# Learned estimates of DFT results

ML-r²SCAN with HSE06 band edges predicts that a bromine self-interstitial in BiTlBrF3 (P-1, triclinic) (remark: further charges may be stable) has a charge-state transition level (0/1−) referenced to the VBM of 1.47 eV.
ML-HSE06 gives nitrogen replacing oxygen in CdK2O2 (Pbcn, orthorhombic) (remark: further charges may be stable) a charge-state transition level (0/1−) referenced to the VBM of 2.35 eV.
ML-HSE06 gives antimony replacing tellurium in PdBaTeSe6 (P312, trigonal) (remark: further charges may be stable) a charge-state transition level (0/1−) referenced to the VBM of 0.51 eV.
ML-HSE06 predicts that neodymium replacing silver in AuAgCs4P2 (C2/m, monoclinic) (remark: further charges may be stable; 4f levels left out) has a charge-state transition level (0/1−) referenced to the VBM of 1.54 eV.
ML-HSE06 predicts that Fe on Ga's site in GaAl2N3 (Cc) (remark: further charges may be stable) has a charge-state transition level (0/1−) referenced to the VBM of 3.26 eV.
ML-DD-RSH-CAM gives copper replacing niobium in NbAu3Te4 (P-43m, cubic) (remark: further charges may be stable) a charge-state transition level (0/1−) referenced to the VBM of 0.32 eV.
ML-r²SCAN with HSE06 band edges predicts that a tin vacancy in Sn3La2O9 (P63/m, hexagonal) (remark: further charges may be stable) has a charge-state transition level (0/1−) referenced to the VBM of 2.10 eV.
ML-r²SCAN with HSE06 band edges gives sulfur replacing fluorine in scheelite-type ZnSrF4 (remark: further charges may be stable) a charge-state transition level (0/1−) referenced to the VBM of 3.86 eV.
ML-HSE06 gives a fluorine vacancy in SnMn2SrF9 (P2, monoclinic) (remark: further charges may be stable) a charge-state transition level (0/1−) referenced to the VBM of 3.25 eV.
ML-r²SCAN with HSE06 band edges gives a silver-on-beryllium antisite defect in BeAg2SiS4 (Pc, monoclinic) (remark: further charges may be stable) a charge-state transition level (0/1−) referenced to the VBM of 0.74 eV.
ML-r²SCAN with HSE06 band edges predicts that Mg on Al's site in Al2O3 (C2/m) (remark: further charges may be stable) has a charge-state transition level (0/1−) referenced to the VBM of 1.35 eV.
ML-r²SCAN with HSE06 band edges predicts that antimony replacing germanium in GeSi7 (P-43m, cubic) (remark: further charges may be stable) has a charge-state transition level (0/1−) referenced to the VBM of 1.37 eV.
ML-HSE06 gives a lithium vacancy in BeLi2SiSe4 (I-42m, tetragonal) (remark: further charges may be stable) a charge-state transition level (0/1−) referenced to the VBM of 0.51 eV.
ML-r²SCAN with HSE06 band edges predicts that a beryllium-on-selenium antisite defect in BeSr2Se3 (Pnma, orthorhombic) (remark: further charges may be stable) has a charge-state transition level (0/1−) referenced to the VBM of 2.39 eV.
ML-DD-RSH-CAM gives an oxygen self-interstitial in Os2AlNa4RbO9 (P1, triclinic) (remark: further charges may be stable) a charge-state transition level (0/1−) referenced to the VBM of 2.63 eV.
ML-r²SCAN with HSE06 band edges gives nitrogen replacing oxygen in Nb2CaO4 (Pbcm, orthorhombic) (remark: further charges may be stable) a charge-state transition level (0/1−) referenced to the VBM of 0.05 eV.